Estimates, from a fitted model

# ML-estimated high-frequency dielectric constant; ML-estimated volume modulus [gigapascals]
Yb4Cd2Si3S14: 5.4 58
Ge9Bi8Te18Se3: 34 40.6
LiGa0.8In0.2O2: 3.1 90
Mg0.72Ge0.28Te: 11 39.4
LuCuSe2 (Pnma): 7.4 61
ScS2P: 7.0 35.6
AsF4 (I41/amd): 2.2 13.2
RbAlSe2: 3.9 19.1